ML estimates.

[ML-HSE] BaY3F11 (#51): estimated band gap Eg = 9.4 eV